| Compound | Symmetry | Case | Method | Remark | Result |
|---|---|---|---|---|---|
| amorphous Ni37Ta39B24 | - | - | ML-DFT-r2SCAN | a learned potential made the glass | gravimetric density 12.80 g/cc |
| ScFeO3 | Pnma | (110) surface, from the bulk band edges | ML-r2SCAN+U | - | VBM depth below vacuum 6.38 eV |
| Re on GaSb(110) | - | - | ML-DFT-r2SCAN | - | interface energy 1.40 J/m2 |
| amorphous As7Sb5Te81S7 | - | - | ML-r2SCAN with HSE06's shift | a learned potential made the glass; this method failed a lab check | predicted Tauc optical gap 0.53 eV |
| Hf4SnC2Mg | P-6m2 | - | ML-DFT-r2SCAN | - | bulk elastic modulus 127 GPa |
| V(110) in contact with ZnWO4(010) (wolframite structure) | - | - | ML-r2SCAN+rVV10 with HSE06 band edges | - | barrier height Φ_Bn 0.43 eV |
| LiMgGaSe3 | Cm | - | ML-r2SCAN+rVV10 | without LO-TO splitting | highest phonon wavenumber at q = 0 (without LO–TO splitting) 377 cm^-1 |
| Ba2CaCdTe4 | I-4 | interstitial Cd | ML-DFT-HSE06 | further charges may be stable | (+/0) charge transition level above the VBM 1.65 eV |
| SrGa2Al2 | P4/nmm | (001) surface | ML-DFT-r2SCAN | - | work function Φ 2.91 eV |
| amorphous In58Ga22Zn12Sn8 oxide | - | - | ML-r2SCAN+rVV10 | a learned potential made the glass | gravimetric density 6.44 g/cc |
| Ni(111) in contact with YB6(111) (calcium hexaboride structure) | - | - | ML-r2SCAN+rVV10 | this method failed a lab check | work of interfacial separation per unit area 3.04 J/m2 |
| CsNaN2H4S2O6 | P-1 | - | ML-DFT-r2SCAN | - | electron effective mass m* 0.54 m_0 |
| YIrAl5 | P4/mmm | - | ML-DFT-r2SCAN | - | E_form -0.69 eV/atom |
| SrAg4I2F4 | P-1 | - | ML-DFT-r2SCAN | - | electron effective mass m* 0.38 m_0 |
| Mn3FeAsP3 | Pm | (10-1) surface | ML-DFT-PBEsol | - | surface energy σ 1.94 J/m2 |
| Cu3Au(111) in contact with NaF(110) (rock salt structure) | - | - | ML-r2SCAN+rVV10 | this method failed a lab check | work of interfacial separation per unit area 0.56 J/m2 |
| K2MgSnSe4(110) surface | I-42m | - | ML-DFT-r2SCAN | - | VBM depth below vacuum 3.82 eV |
| K4AgAlP2(010) surface | Ibam | - | ML-DFT-r2SCAN | - | surface energy σ 0.18 J/m2 |
| RbAgF2 | P3m1 | (11-20) surface | ML-DFT-r2SCAN | - | VBM depth below vacuum 5.15 eV |
| K2CO3 | C2/c | - | ML-DFT-r2SCAN | without LO-TO splitting | highest phonon wavenumber at q = 0 (without LO–TO splitting) 1456 cm^-1 |
| YAg3PdO4 | C2/c | - | ML-r2SCANh | - | low-frequency dielectric constant 11.6 |
| MgTe/MgSe0.25Te0.75 heterojunction, strained to MgTe (001) | - | - | ML-HSE06 + SOC | this method failed a lab check | conduction band offset (second layer relative to the first layer) -0.27 eV |
| LaYAu(102) surface | Amm2 | - | ML-RPBE | - | DFT-RPBE adsorption energy E_ads of H -0.82 eV |
| amorphous 63.2SiO2-29Al2O3-7.7TiO2 (mol%) | - | - | ML-r2SCAN+rVV10 | a learned potential made the glass | gravimetric density 2.64 g/cc |
| PbHf0.75Sn0.25O3/Ba0.5Pb0.5TiO3 heterojunction, strained to AgNbO3 (001) | - | - | an ML model of a dielectric-dependent hybrid + SOC | this method failed a lab check | valence band offset (first layer relative to the second layer) -0.16 eV |
| Na2Te(111)/Tl2PtCl6(111) | - | - | ML-r2SCAN+rVV10 with HSE06 band edges | - | valence band offset (film relative to the substrate) 1.93 eV |
| CuAl2Sn2P5(20-1) surface | C2 | - | ML-DFT-r2SCAN | - | surface energy σ 0.92 J/m2 |
| YSiO2N | I212121 | - | ML-DFT-r2SCAN | - | r2SCAN high-frequency relative permittivity 3.87 |
| GaSb/Al0.5Ga0.5As0.125Sb0.875 on InAs(110) | - | - | ML-HSE06 + SOC | this method failed a lab check | conduction band offset (second layer relative to the first layer) 0.27 eV |
| Hf4N3S(10-10) surface | P63/mmc | - | ML-DFT-r2SCAN | - | surface energy σ 1.79 J/m2 |
| ZrCu5 on AlAs(001) | - | - | ML-DFT-r2SCAN | - | interface energy 0.68 J/m2 |
| Al7LaN8 | P3m1 | - | ML-DD-RSH-CAM | - | predicted band-gap energy 4.39 eV |